Estimates, from a fitted model

Columns: ML-estimated thermal conductivity [W/m·K]; ML-estimated heat of formation [eV/atom]; ML-estimated hardness [GPa]; ML-estimated volume per atom [Å³ per atom]
C0.95N0.05, 83, 0.05, 37.0, 9.0
Zn1.64Ni0.05Cu1.28As2O8, 3.30, -1.47, 5.5, 12.3
Ta4Te4As, 1.91, -0.48, 3.66, 25
KBi0.95Sb0.05SO, 0.95, -1.17, 1.14, 24
Na2Ga2Sb3 (space group P21/c), 1.46, -0.34, 1.70, 28
KAgIn2S4, 1.12, -0.82, 1.40, 25
TlSbO2, 2.03, -1.19, 1.43, 19.5
Ag3YBi2 (space group P-3m1, #164), 10.1, -0.33, 1.25, 24
Br2O3 (dibromine trioxide), 2.10, -0.04, 1.44, 17.9
Sm2Hf2O7, 1.96, -3.84, 12.6, 13.5
InSe2, 1.46, -0.47, 1.47, 26
BaNaRhF6, 1.41, -2.90, 2.57, 15.0
ErNiAs, 5.4, -1.07, 5.3, 17.7
LiLuCr2O8, 3.55, -2.31, 5.3, 12.6
BaIn2GeO6, 2.91, -2.22, 7.1, 14.4
MgBiPt, 31.2, -0.52, 2.29, 22